These notes report only estimates from a machine-learned model of what the named methods would give, not calculations or measurements. Some random noise has been added.

Our ML-predicted r²SCAN estimate of the relaxed film-substrate work of separation for the Cu (001)/V-terminated V2AlC (0001) (211 MAX type) junction incorporating boron at 3/4 monolayer coverage (remark: not checked against measurements) is about 3.19 J/m2.
The ML-predicted r2SCAN+rVV10 number for the work of adhesion (energy per area to part the interface into relaxed surfaces, leaving the impurity where the energy is lower) of the Sb (0001)/CoSi2 (110) (fluorite type) interface after the addition of 12.5 atoms of carbon per square nanometre (remark: this method has passed no lab check, and failed one on pairs that react) is about 0.5 J/m2.
We report the ML-predicted r2SCAN+rVV10 relaxed adhesion energy (work per area to split the interface, minimized over which surface keeps the impurity) for Pt (111) on HfO2 (101) (tetragonal zirconia structure) with 13.4 atoms of chlorine per square nanometre trapped beneath the film (remark: this method failed a lab check: a work of adhesion's change between two substrates) as about 0.54 J/m2.
The predicted relaxed adhesion energy (work per area to split the interface, minimized over which surface keeps the impurity) for the CuZn (110)/GaN (10-10) (wurtzite type) interface with 0.38 ML of boron (remark: not checked against measurements), using ML-predicted r²SCAN, is 2.5 J/m2.
Evaluating the film-substrate work of separation (including relaxation, with the impurity remaining on the surface where it is more stable) for a film of Mg (0001) on W-terminated WC (0001) (tungsten carbide type) with fluorine at 6.1 atoms per nm² at the interface (remark: this method has passed no lab check, and failed one on pairs that react) with ML-predicted r2SCAN+rVV10 gives about 2.6 J/m2.
Going by ML-predicted r²SCAN, the relaxed work of separation (cost per unit area of detaching the film, with the impurity on the more favourable face) for RuAl (110)/Y-terminated YB2 (11-21) (aluminium diboride type) with 8.4e14 atoms/cm² of nitrogen between film and substrate (remark: not checked against measurements) should be 1.35 J/m2.
For reference, the ML-predicted r2SCAN+rVV10 separation energy per unit area (after relaxation, impurity kept on the side that minimizes the energy) for an overlayer of Ta (110) on Ti-terminated Ti5Si3 (0001) (Mn5Si3 type) with nitrogen at a dose of 1.4e15 cm^-2 at the buried interface (remark: this method has passed no lab check, and failed one on pairs that react) is 3.29 J/m2.
For the relaxed work of separation for Zn (0001)/TiO2 (110) (rutile structure) with chromium at a dose of 2.6e14 cm^-2 between film and substrate (remark: this method failed a lab check: a work of adhesion's change between two substrates), the ML-predicted r2SCAN+rVV10 value is 0.97 J/m2.
The entry for the interface between Cu3Au (111) and VB (101) (CrB type) containing fluorine at a coverage of 0.42 ML (remark: not checked against measurements) records the ML-predicted r²SCAN work of separation (relaxed separated slabs minus the joined interface, per unit area, with the impurity on its preferred side) as 0.70 J/m2.
If ML-predicted r²SCAN is used for Ti-terminated Ti5Si3 (0001) (Mn5Si3 type) coated with Nb (110), with 4.9e14 titanium atoms per square centimetre at the boundary (remark: not checked against measurements), the resulting relaxed interfacial work of separation is about 3.4 J/m2.
